These calculated values have been blurred a little, so none is exact

We ran approximate HSE06 on Ca on Hf's site next to interstitial H in m-HfO2 (remark: the host may rearrange around Ca_Hf–H_i(+2); the host may rearrange around Ca_Hf–H_i(+1)) and found that its transition level above valence band (+2/+1) is 0.43 eV.
When aluminum on the zirconium site next to a N_O substitution in monoclinic ZrO2 [P21/c] is calculated with approximate HSE06 (remark: the host may rearrange around Al_Zr–N_O(0)), the (+2/0) level measured from the valence band maximum is 1.88 eV.
When In on the Si sublattice in the first coordination shell of substitutional Se on the Si site in silicon is calculated with approximate HSE06 (remark: at or just beyond a band edge in HSE06), the 0/-1 level, VBM-referenced is 1.12 eV.
When the 1NN complex of the Mg-on-Si substitution with the P_C substitutional defect in 4H-SiC is calculated with approximate HSE06, the ε(+2/+1) − E_V is -0.33 eV.
When a nearest-neighbor pair of Y at an Al site and C in place of one O atom in sapphire (Al2O3) is calculated with approximate HSE06 (remark: C_O–Y_Al(+6) may not be converged; C_O–Y_Al(+4) may not be converged; the host may rearrange around C_O–Y_Al(+4); the host may rearrange around C_O–Y_Al(+6)), the +6/+4 ionization level above the VBM is 0.94 eV.
We ran approximate HSE06 on substitutional Li on the Ga site and interstitial Li side by side in β-Ga2O3 and found that its thermodynamic 0/-1 level above the valence band is 0.55 eV.
We ran approximate HSE06 on C on N's site next to Si on N's site in β-Si3N4 (remark: the host may rearrange around C_N–Si_N(+4); C_N–Si_N(+4) may not be converged; the host may rearrange around C_N–Si_N(+2)) and found that its thermodynamic +4/+2 level above the valence band is 0.19 eV.
We ran approximate HSE06 on a Zr atom occupying an Al site beside Ca replacing an Al atom in 2H-AlN and found that its position of the +1/0 level above the VBM is 0.84 eV.
When a Re_W substitution beside Cl at a S site in bulk 2H-WS2 is calculated with approximate HSE06, the +1/0 charge-state transition energy above the VBM is 0.18 eV.
When the first-neighbour pair formed by Sn occupying one C site and interstitial H in diamond is calculated with approximate HSE06, the location of ε(+1/0) above the valence band edge is 2.92 eV.
We ran approximate HSE06 on N occupying one O site immediately neighbouring Ca at a site normally held by La in rhombohedral LaAlO3 [R-3c] and found that its location of ε(+4/+3) above the valence band edge is 0.66 eV.
When a N atom occupying an O site next to Sn on the In site in c-In2O3 is calculated with approximate HSE06 (remark: N_O–Sn_In(+5) has rearranged away from the named sites; the host may rearrange around N_O–Sn_In(+5); N_O–Sn_In(+5) may not be converged; the host may rearrange around N_O–Sn_In(+3)), the location of ε(+5/+3) above the valence band edge is 1.24 eV.
When a vacancy on the Hf site in HfSiO4 [I41/amd] is calculated with approximate HSE06, the transition level above valence band (0/-2) is 2.18 eV.
When S at a site normally held by O immediately neighbouring one Na atom in place of a host Zn atom in wurtzite ZnO [P63mc] is calculated with approximate HSE06, the transition level above valence band (+3/+1) is 1.3 eV.
We ran approximate HSE06 on aluminum replacing a titanium atom paired with niobium on the titanium site in anatase (TiO2) (remark: the host may rearrange around Al_Ti–Nb_Ti(+2)) and found that its transition level above valence band (+2/+1) is 0.45 eV.
When an Al atom occupying a Ga site paired with N substituting for O in InGaZnO4 [P2/m] (an ordered alloy) is calculated with approximate HSE06 (remark: Al_Ga–N_O(+5) may not be converged; Al_Ga–N_O(+4) has rearranged away from the named sites; Al_Ga–N_O(+4) may not be converged), the transition level above valence band (+5/+4) is 0.21 eV.